Machine-learning estimates, not calculations

Q: What does ML-estimated r²SCAN+rVV10 give for the tetragonal CaHBr(001)/hexagonal Si3N4(10-10) interface?
A: The work of separation is 0.3 J/m².

Task: estimate the ML-estimated r²SCAN+rVV10 result for the orthorhombic Cr3C2(100)/trigonal BaSb2O6(10-12) interface (remark: this method failed a lab check: work of separation).
Answer: work of separation 2.8 J/m²

Q: What does ML-estimated r²SCAN+rVV10 give for P4/mmm TiAlN2(001) [rock salt (100)] on P63/mmc Er(10-11)?
A: The work of separation is 2.7 J/m².

Q: What does ML-estimated r²SCAN+rVV10 give for the tetragonal MoSi2(110)/trigonal La2O3(0001) interface (remark: this method failed a lab check: work of separation)?
A: The work of separation is 1.1 J/m².

Task: estimate the ML-estimated r²SCAN+rVV10 result for Na(110) on top of rutile-type GeO2(100) (remark: this method failed a lab check: a work of adhesion's change between two substrates).
Answer: work of separation 1.4 J/m²

Q: What does ML-estimated r²SCAN+rVV10 give for P213 CoSi(110) on I-42d CdSnAs2(110) (remark: this method failed a lab check: work of separation)?
A: The work of separation is 1.4 J/m².

Q: What does ML-estimated r²SCAN+rVV10 give for the cubic Rb2PtCl6(111)/tetragonal Zr3GeO8(001) interface?
A: The work of separation is 0.3 J/m².

Task: estimate the ML-estimated r²SCAN+rVV10 result for Hf(0001) on top of VN(001) (remark: this method has passed no lab check, and failed one on pairs that react).
Answer: work of separation 3.8 J/m²

Task: estimate the ML-estimated r²SCAN+rVV10 result for the rhombohedral B(11-20)/tetragonal BaS3(001) interface.
Answer: work of separation 1.7 J/m²

Task: estimate the ML-estimated r²SCAN+rVV10 result for the orthorhombic ZrPtGe(001)/tetragonal Ti5Si4(100) interface.
Answer: work of separation 3.7 J/m²

Task: estimate the ML-estimated r²SCAN+rVV10 result for the monoclinic Pt3Si(10-1)/tetragonal AlInP2(112) [zincblende (110)] interface (remark: this method failed a lab check: work of separation).
Answer: work of separation 2.2 J/m²

Task: estimate the ML-estimated r²SCAN+rVV10 result for P42/mnm MoO2(101) on Pnma Ca2SiO4(010) (remark: this method failed a lab check: work of separation).
Answer: work of separation 1.7 J/m²

Task: estimate the ML-estimated r²SCAN+rVV10 result for the tetragonal BaNb4O6(001)/orthorhombic BiCuS2(001) interface (remark: this method failed a lab check: work of separation).
Answer: work of separation 0.9 J/m²

Task: estimate the ML-estimated r²SCAN+rVV10 result for the W(110) (Im-3m)/cubic ScAl3(110) interface.
Answer: work of separation 3.6 J/m²

Q: What does ML-estimated r²SCAN+rVV10 give for Fm-3m NbN(100) on Pm-3m TiRe(100)?
A: The work of separation is 6.7 J/m².

Q: What does ML-estimated r²SCAN+rVV10 give for Fm-3m ZrB12(100) on P-62m TaN(10-10)?
A: The work of separation is 4.2 J/m².

Q: What does ML-estimated r²SCAN+rVV10 give for Fm-3m SrS(100) on I-42m Cu2HgSiTe4(001)?
A: The work of separation is 0.6 J/m².

Q: What does ML-estimated r²SCAN+rVV10 give for the trigonal SnS2(0001)/monoclinic ZnSiO3(110) interface?
A: The work of separation is 0.3 J/m².

Q: What does ML-estimated r²SCAN+rVV10 give for the hexagonal Ti2AlC(0001)/orthorhombic BaCu2S2(101) interface (remark: this method failed a lab check: work of separation)?
A: The work of separation is 2.8 J/m².

Q: What does ML-estimated r²SCAN+rVV10 give for the cubic HfMo2(100)/cubic PtSn2(111) interface?
A: The work of separation is 3.1 J/m².

Task: estimate the ML-estimated r²SCAN+rVV10 result for Pnma Ru2Si(010) on P4/mmm CuAu(001).
Answer: work of separation 3.7 J/m²

Task: estimate the ML-estimated r²SCAN+rVV10 result for the cubic ScPd3(110)/hexagonal Ti2GaC(0001) interface.
Answer: work of separation 4.4 J/m²

Q: What does ML-estimated r²SCAN+rVV10 give for the hexagonal Zn(10-10)/cubic Li2Te(110) interface (remark: this method failed a lab check: work of separation)?
A: The work of separation is 0.5 J/m².

Q: What does ML-estimated r²SCAN+rVV10 give for the cubic BaSnO3(110)/cubic Li2AgSb(110) interface?
A: The work of separation is 1.4 J/m².